# Neural-network predictions for possibly hypothetical materials

| formula | functional | remark | Schottky barrier to the conduction band [eV] |
|---|---|---|---|
| Fm-3m TiN(100) on Pnnm InS(010) | ML-r2SCAN+rVV10 with HSE06 band edges | this method failed a lab check | 0.61 |
| I4/mcm CuAl$_{2}$(101) on an I4/mcm BaTe$_{2}$(112) substrate | ML-r2SCAN+rVV10 with HSE06 band edges | this method failed a lab check | 0.65 |
| Pnma IrSi(101) on a P-3m1 CaMg$_{2}$N$_{2}$(0001) substrate | ML-r2SCAN+rVV10 with HSE06 band edges | this method failed a lab check | 1.96 |
| Im-3m Na(100) on a C2/m MnPS$_{3}$(001) substrate | ML-r2SCAN+rVV10 with HSE06 band edges | this method failed a lab check | 0.66 |